Learned estimates of DFT results for materials that may not exist (not first-principles results)

According to ML-r²SCAN+rVV10 with HSE06 band edges, a film of fcc Pd(111) on hexagonal SrTa₄O₁₁(101̄2) (remark: this method failed a lab check) has an electron Schottky barrier of 2.20 eV.